Estimates, from a fitted model

ML-estimated average atomic volume [Å³]:
MnCa2 is 32
AgSbTe6Se16O6F30 is 19.0
Co2Mg2BaP4 is 18.5
B2FNdO4 [P-1] is 10.7
RhIn2Li is 16.6
SbTlSn3O9 is 14.5
Cu2AsH12Zr4F5 [P2_1/c] is 10.2
As2GdNi is 18.4
Ga3B4Pd9 is 12.7
DyPd2Si2 is 16.7
Ba4CN4 is 22
MoLi2H4O6 is 10.9
Al2Ba3P4O16 is 13.7
Mo3K2F8 is 16.0
PtHgCo2 is 14.1
HoSnIr is 21
BaPr2CuO1.25S3.75 is 21
Cs1.92Rb0.08PdCl4I2 is 33
AgSm2CsSe4 [Cmcm] is 29
BaSb2I2F14 [P2_1/c] is 18.6
NdFeO4 is 12.1
Mg3H14S3Cl2O16 [Cmc2_1] is 10.3
Gd2IO is 23
Mo2H10C3S5Br4 is 16.7